Estimated by a model fitted to DFT

- Re (0001) coating on HfO2 (001) (baddeleyite type): ML-r2SCAN+rVV10 (remark: this method failed a lab check: a work of adhesion's change between two substrates) separation work 1.6 J m⁻²
- Im-3m W(110) on Fm-3m InTe(100): ML-r2SCAN+rVV10 ideal work of separation (W_sep) 2.35 J m⁻²
- Ni2Si (101) (Pnma)/YSi2 (001) (I41/amd) junction: ML-r2SCAN+rVV10 ideal work of separation (W_sep) 3.05 J m⁻²
- ErSb (100) (Fm-3m)/NbRu (110) (P4/mmm) junction: ML-r2SCAN+rVV10 ideal work of separation (W_sep) 2.6 J m⁻²
- Fm-3m Rb2Te(111) on I-42d CuAlTe2(103): ML-r2SCAN+rVV10 ideal work of separation (W_sep) 0.37 J m⁻²
- ZrO2 (001) (P42/nmc)/PrOBr (001) (P4/nmm) junction: ML-r2SCAN+rVV10 ideal work of separation (W_sep) 0.33 J m⁻²
- ZrSi2 (010) (Cmcm)/Ca3SiO (100) (Pnma) junction: ML-r2SCAN+rVV10 (remark: this method failed a lab check: work of separation) ideal work of separation (W_sep) 1.46 J m⁻²
- HfO2 (100) (P42/nmc)/SrY2O4 (001) (Pnma) junction: ML-r2SCAN+rVV10 ideal work of separation (W_sep) 1.99 J m⁻²